Surrogate-model predictions for known or invented materials

formula & functional & remark & Young's modulus [GPa] \\
\hline
a-Sb$_{18}$Te$_{20}$S$_{62}$ & ML-r²SCAN+rVV10 & a learned potential made the glass & 17.4 \\
amorphous Hf73Ge22Fe5 oxide & ML-r²SCAN+rVV10 & a learned potential made the glass & 126 \\
amorphous Al85Sr15 oxide & ML-r²SCAN+rVV10 & a learned potential made the glass & 121 \\
amorphous 55.7TiO$_2$·26.6La$_2$O$_3$·17.7HfO$_2$ & ML-r²SCAN+rVV10 & a learned potential made the glass & 102 \\
a-Ge$_{13}$Te$_{51}$S$_{36}$ & ML-r²SCAN+rVV10 & a learned potential made the glass & 17.6 \\
a-Si$_{26}$C$_{28}$N$_{28}$H$_{18}$ (2.456 g/cc) & ML-r²SCAN+rVV10 & a learned potential made the glass & 179 \\
amorphous 91.9SiO$_2$·8.1Li$_2$O & ML-r²SCAN+rVV10 & a learned potential made the glass & 67 \\
amorphous 82SiO$_2$·18MgO & ML-r²SCAN+rVV10 & a learned potential made the glass & 72 \\